Rough figures, taken from calculations and perturbed at random

[approximate HSE06] GaAs in F-43m, Mn interstitial with charge +2, zinc-blende, unpaired electrons: 5: migration barrier (in all three dimensions) = 0.91 eV
[approximate HSE06] monoclinic ZrO2, Ge_Zr substitutional defect directly beside Ti substituting for Zr: transition level above valence band (+1/0) = 0.65 eV
[approximate HSE06] argutite (GeO2), N on O's site next to interstitial H (remark: N_O–H_i(+6) can rearrange into a lower defect; N_O–H_i(+6) may not be converged; N_O–H_i(+4) may not be converged; the host may rearrange around N_O–H_i(+6)): transition level for +6/+4 relative to the VBM = 0.43 eV
[approximate HSE06] ZB InP, N_P substitution next to a missing In atom (remark: N_P–v_In(+3) can rearrange into a lower defect; the host may rearrange around N_P–v_In(+3); N_P–v_In(+1) can rearrange into a lower defect; the host may rearrange around N_P–v_In(+1); N_P–v_In can rearrange into a lower defect): +3/+1 charge-state transition energy above the VBM = 0.35 eV
[approximate HSE06] monoclinic HfO2 in P21/c, Ca on Hf's site next to a vacancy of O (remark: at or just beyond a band edge in HSE06): -2/-3 level relative to the VBM = 5.71 eV
[approximate HSE06] rock-salt MgO, N_O-V_O pair: +1/0 charge-state transition energy above the VBM = 3.5 eV
[approximate HSE06] B3 AlAs, Si on Al's site next to Te on As's site: binding energy (positive if they attract) (Si_Al(+1) + Te_As(+1) → Si_Al–Te_As(+2)) = -0.4 eV
[approximate HSE06] 2H-WS2, Cl replacing a S atom next to N in place of one S atom: reaction energy gain for Cl_S(+1) + N_S(-1) → Cl_S–N_S(0) = 0.93 eV
[approximate HSE06] fluorite CaF2, nearest-neighbor pair of a F atom at an interstitial site and a Ca vacancy: CBM-referenced depth of ε(-1/-2) = 6.69 eV
[approximate HSE06] zinc-blende GaSb, Ga_Sb substitutional defect in the first coordination shell of a vacant Sb site (remark: Ga_Sb–v_Sb(0) may not be converged; Ga_Sb–v_Sb can rearrange into a lower defect): 0/-1 thermodynamic level below the CBM = 1.3 eV
[approximate HSE06] LaAlO3 in R-3c, Si_int carrying total charge +4, rhombohedral (remark: r2SCAN's barrier changed by +0.31 eV from the smaller supercell to the larger, so it may not be converged in the cell's size): long-range migration barrier (in all three dimensions) = 1.01 eV
[approximate HSE06] wurtzite AlN in P63mc, 1NN complex of an interstitial N atom with one Zr atom in place of a host Al atom: binding energy when E_F lies at the valence band's top = -1.43 eV
[approximate HSE06] C-type Y2O3, Hf on the Y sublattice immediately neighbouring a single Zr atom replacing Y: +2/+1 ionization level above the VBM = 4.87 eV
[approximate HSE06] corundum (Al2O3), single O vacancy in the first coordination shell of interstitial H: fixed-charge binding energy (q = +3) = -0.14 eV
[approximate r2SCAN] ZnSe in F-43m, migration of interstitial In, zinc-blende, charge +1: long-range migration barrier (in all three dimensions) = 0.54 eV
[approximate HSE06] hexagonal GaN, Zn on Ga's site next to interstitial Be: binding energy for all-neutral constituents = 3.88 eV
[approximate HSE06] Hf0.5Zr0.5O2 in hafnia's polar orthorhombic form, with Hf and Zr in alternate (001) planes, complex of a N_O substitution and substitutional N on the O sublattice: stabilization energy of the pair in N_O(+1) + N_O(+1) → N_O–N_O(+2) = 2.83 eV
[approximate HSE06] bulk 2H-MoS2, substitutional F on the S sublattice: +1/0 ionization level above the VBM = 0.45 eV
[approximate HSE06] zinc-blende SiGe in F-43m, single B atom replacing Ge as a nearest neighbour of the Sb-on-Si substitution, an ordered alloy: binding energy for E_F pinned at the valence band's top = 0.5 eV
[approximate HSE06] cubic BN, S in place of one N atom next to a vacant N site (remark: S_N–v_N(0) can rearrange into a lower defect; S_N–v_N(-2) can rearrange into a lower defect; S_N–v_N(-2) has rearranged away from the named sites; S_N–v_N can rearrange into a lower defect): energy of the 0/-2 transition above the valence band top = 4.98 eV
[approximate HSE06] 4H-SiC, O on C's site next to a vacancy of C: complex binding energy with E_F at the conduction band's bottom = 2.17 eV
[approximate HSE06] β-Si3N4 in P63/m, missing Si atom (remark: v_Si can rearrange into a lower defect): 0/-1 ionization level above the VBM = 1.63 eV
[approximate r2SCAN] Si in Fd-3m, +3 state of the La interstitial, diamond-cubic (remark: At the highest saddle the closed shell isn't the lowest electronic state; If the spin changes on the way, to 2 unpaired electrons, the barrier in r2SCAN could be as low as 0.94 eV; If the spin changes on the way, to 2 unpaired electrons, the barrier in HSE06 could be as low as 1.17 eV): migration energy (in all three dimensions) = 0.82 eV
[approximate HSE06] alpha-SnO, In_Sn-V_O pair: binding energy of the neutral pair = 0.02 eV
[approximate HSE06] β-Ga2O3, Zr on Ga's site next to a vacancy of Ga (remark: Zr_Ga–v_Ga can rearrange into a lower defect): (0/-2) level measured from the valence band maximum = 1.54 eV
[approximate HSE06] bixbyite In2O3, Mg substituting for In with F occupying one O site as its nearest neighbour: binding energy (positive if they attract) (F_O(+1) + Mg_In(-1) → F_O–Mg_In(0)) = 0.8 eV
[approximate r2SCAN] InGaAs2, mobile interstitial C in charge state +2, ordered zinc-blende: migration barrier (within the (0 0 1) plane) = 1.09 eV
[approximate HSE06] tetragonal SrTiO3, Mg at a site normally held by Ti with the Nb_Ti substitutional defect as its nearest neighbour (remark: sensitive to the host's soft mode; the perfect host can distort, which the reference lacks; the host may rearrange around Mg_Ti–Nb_Ti(+1); the host may rearrange around Mg_Ti(0)): complex binding energy, Mg_Ti(0) + Nb_Ti(+1) → Mg_Ti–Nb_Ti(+1) = 0.32 eV
[approximate HSE06] diamond-cubic Ge in Fd-3m, Al_Ge-Sn_Ge complex: neutral-state association energy = -0.2 eV
[approximate HSE06] diamond, complex of S in place of one C atom and S substituting for C: 0/-1 level relative to the VBM = 3.66 eV
[approximate HSE06] bixbyite Sc2O3, Mg on Sc's site next to Si on Sc's site (remark: the host may rearrange around Mg_Sc(+1)): energy gain upon Mg_Sc(+1) + Si_Sc(+1) → Mg_Sc–Si_Sc(+2) = 0.58 eV
[approximate HSE06] crystalline InGaZnO4, with Ga and Zn ordered in rows, nearest-neighbor pair of a Zn atom occupying a Ga site and Zn at a Ga site: +1/0 transition level relative to the CBM (downward) = 3.37 eV